Learned estimates of DFT results for materials that may not exist

Formula & Space group & Functional & −ε_1/ε_2 at 633 nm \\
\hline
Tm2CoIn8 & P4/mmm & ML-DFT (r2SCAN) & 0.20 \\
monoclinic La2Rh3Sn2 & C2/m & ML-DFT (r2SCAN) & 0.02 \\
tetragonal Ca5MgGa2 & I4/mcm & ML-DFT (r2SCAN) & 1.08 \\
orthorhombic CaCoPtIn5 & Imm2 & ML-DFT (r2SCAN) & 0.14 \\
RbIrIn4Ti & P4/mmm & ML-DFT (r2SCAN) & 0.06 \\
Sc2PdZn & P4/mmm & ML-DFT (r2SCAN) & 0.38 \\
Mn3Si4Sb3Pd12 & P21 & ML-DFT (r2SCAN) & 0.15 \\
rhombohedral TiMo6Mn & R-3m & ML-DFT (r2SCAN) & 0.08 \\
hexagonal CaAu6Al4 & P-6m2 & ML-DFT (r2SCAN) & 0.88 \\
Cs7O2Te & I4/mmm & ML-r²SCAN+rVV10 & 0.00 \\
Nb2V3Al & R-3m & ML-DFT (r2SCAN) & 0.06 \\
tetragonal SrNiIrP2 & I-4m2 & ML-DFT (r2SCAN) & 0.27 \\
rhombohedral Sc4Pd2AgGa & R-3m & ML-DFT (r2SCAN) & 0.22 \\
La2GaB3 & Imm2 & ML-DFT (r2SCAN) & 0.03 \\
hexagonal BaLaPt4Sn2 & P-6m2 & ML-DFT (r2SCAN) & 0.29 \\
tetragonal YSc2Rh2 & P4/mbm & ML-DFT (r2SCAN) & 0.05 \\
orthorhombic Co6GeB2 & Fmm2 & ML-DFT (r2SCAN) & 0.11 \\
cubic LuPd2Mg & Fm-3m & ML-DFT (r2SCAN) & 2.01 \\
orthorhombic ZrVMo14 & Cmmm & ML-DFT (r2SCAN) & 0.06 \\
trigonal Mg21Zn7Fe15Ir5 & P-3m1 & ML-DFT (r2SCAN) & 0.28 \\
rhombohedral CoHf3Ni8 & R3m & ML-DFT (r2SCAN) & 0.35 \\
orthorhombic Tb2Fe4Co4SnAs & Pmc2_1 & ML-DFT (r2SCAN) & 0.05 \\
trigonal ZrAl4Ga2FeCo4 & P3m1 & ML-DFT (r2SCAN) & 0.03 \\
Sr2CaNi3As3 & Pmma & ML-DFT (r2SCAN) & 0.12 \\